These calculated values have been blurred a little, so none is exact

AlN, -1 state of interstitial B atoms, wurtzite, unpaired electrons: 2 | approximate r2SCAN (remark: If the spin changes on the way, to 0 unpaired electrons, the barrier in r2SCAN could be as low as 0.70 eV; In HSE06 the form with 0 unpaired electrons is 0.08 eV lower, and its own barrier is 0.64 eV) | hopping barrier for long-range diffusion (within the (0 0 1) plane) 2.46 eV
MgO in Fm-3m, F migration by the vacancy mechanism, rock-salt, on O's site, paired with a vacancy of O, charge +3 | approximate r2SCAN (remark: The guest and the vacancy have formal charges of one sign, so they may repel, and be kept together only by the definition) | activation energy for migration (in all three dimensions) 1.27 eV
zinc-blende GaP, Ru_i carrying total charge +2 | approximate HSE06 (remark: At the highest saddle the closed shell isn't the lowest electronic state; If the spin changes on the way, to 2 unpaired electrons, the barrier in r2SCAN in the smaller cell could be as low as 1.57 eV) | diffusion barrier (in all three dimensions) 1.66 eV
zinc-blende BAs, Mg_B bound to a nearest-neighbour B vacancy in charge state -4 | approximate HSE06 (remark: The guest and the vacancy have formal charges of one sign, so they may repel, and be kept together only by the definition; The r2SCAN search in 216 sites also met a path whose top is at only about 3.3 eV; The program warned of excitonic_instability at the lowest form or on the highest hop, so an electronic state may not be the lowest; At the highest saddle the closed shell isn't the lowest electronic state; In r2SCAN a state with 2 unpaired electrons is lower at the lowest form or the saddle, and no path was calculated in it) | migration barrier (in all three dimensions) 4.25 eV
ZnO, +2 state of Sn in interstitial configuration, wurtzite | approximate HSE06 | migration barrier (within the (0 0 1) plane) 0.87 eV
Ni, vacancy-assisted Ru on Ni sites (with V_Ni), fcc | approximate r2SCAN | migration barrier (in all three dimensions) 1.24 eV
monoclinic HfO2, interstitially diffusing Cu in charge state +2, unpaired electrons: 1 | approximate HSE06 | rate-limiting migration barrier (in all three dimensions) 2.95 eV
Si3N4 in P63/m, Sb atom at an interstitial site [+1], β-phase | approximate HSE06 | energy barrier for diffusion (excluding formation) (along [0 0 1]) 0.04 eV
GeO2 in P42/mnm, interstitial Ni diffusion, rutile, charge +2, unpaired electrons: 2 | approximate r2SCAN (remark: By the program's test, r2SCAN's top is a crossing of two electronic states, and not a smooth saddle) | diffusion barrier (along [0 0 1]) 1 eV
BN in F-43m, Zn migration by the vacancy mechanism, zinc-blende, on B's site, paired with a vacancy of B, charge -4 | approximate r2SCAN (remark: The guest and the vacancy have formal charges of one sign, so they may repel, and be kept together only by the definition) | diffusion barrier (in all three dimensions) 3.64 eV
GaSb, H interstitial in the +1 charge state, zinc-blende | approximate r2SCAN | diffusion barrier (in all three dimensions) 0.58 eV
zinc-blende ZnTe, +1 state of H in interstitial configuration | approximate r2SCAN | long-range migration barrier (in all three dimensions) 0.74 eV
Al2O3 in C2/m, interstitial Cl atoms carrying total charge +1, θ-phase | approximate r2SCAN | rate-limiting migration barrier (along [0 1 0]) 0.12 eV
Ge in Fd-3m, Be atom at an interstitial site in charge state +2, diamond-cubic | approximate r2SCAN | migration barrier (in all three dimensions) 0.18 eV
Y2O3, Ga(i), q = +1, bixbyite | approximate r2SCAN | diffusion barrier (in all three dimensions) 0.67 eV
SiC, interstitially diffusing Ag with charge +1, 4H | approximate HSE06 | activation energy for migration (within the (0 0 1) plane) 0.58 eV
Y3Al5O12, diffusing Sn interstitials in charge state +4, garnet | approximate r2SCAN (remark: r2SCAN's barrier changed by -0.30 eV from the smaller supercell to the larger, so it may not be converged in the cell's size; In r2SCAN a form with the displaced host atom further from the guest, or the host further rearranged, lies up to 0.2 eV below the lowest compact form) | hopping barrier for long-range diffusion (in all three dimensions) 1.95 eV
bcc Mo, interstitially diffusing N | approximate r2SCAN | energy barrier for diffusion (excluding formation) (in all three dimensions) 0.33 eV
wurtzite GaN, Ti_Ga + V_Ga complex [-2] | approximate r2SCAN | energy barrier for diffusion (excluding formation) (within the (0 0 1) plane) 1.81 eV
MoS2 in P63/mmc, Cu migration by the interstitial mechanism, bulk 2H, charge +1 | approximate r2SCAN | diffusion barrier (within the (0 0 1) plane) 0.95 eV
rhombohedral YOF, Fe(Y) diffusing via V(Y) carrying total charge -3, unpaired electrons: 5 | approximate HSE06 | kinetic barrier to long-range diffusion (within the (0 0 1) plane) 2.86 eV
rhombohedral LaAlO3, interstitial C atoms in the -2 charge state | approximate r2SCAN | rate-limiting migration barrier (in all three dimensions) 2.15 eV
HfSiO4 in I41/amd, migration of interstitial zirconium, zircon-type, charge +2 | approximate HSE06 | migration barrier (along [0 0 1]) 0.52 eV
GaAs in F-43m, B substituting Ga and migrating via a Ga vacancy carrying total charge -3, zinc-blende | approximate HSE06 | migration barrier (in all three dimensions) 3 eV